A fitted model's guesses for materials that may not exist.

Within ML-r2SCAN meta-GGA, Al16 Cr1 Zn15 (P4/mmm, no. 123) is found to have a largest atom-resolved magnetic moment of 3.30 μ_B.
Y2NiSnO6 (Pmc21) was studied in ML-r2SCAN+rVV10, where its largest atom-resolved magnetic moment equals 1.61 μ_B.